Output of a DFT surrogate for materials that may not exist (not first-principles results):

ML-DFT-r2SCAN run on Ca3LaY2Ir18 (space group I212121) finished: logarithmic volume derivative of the magnetic moment = 5.73
ML-DFT-r2SCAN run on Sc6FeAg2 (space group Amm2) finished: logarithmic volume derivative of the magnetic moment = 1.45